Estimates, from a fitted model

# ML-estimated band gap [electronvolts]; ML-estimated formation energy [eV/atom]; ML-estimated Debye characteristic temperature [K]
Ca₆Al₂Te₂O₁₅: 4.64 -2.83 565
Ba₄Ge₃S₉Br₂ (P6₃): 2.84 -1.56 214
Ga₃AgTe₅: 1.19 -0.40 194
ZnS₀.₈Te₀.₂: 2.88 -0.94 304
RbFeI₃ (I4/mmm): 2.36 -0.94 116
KAgGeSe₃: 1.90 -0.62 167
GaGe₄TeC₂ (P6̄m2): 1.30 0.19 299
In₀.₁₅Ga₀.₈₅N: 2.77 -0.61 570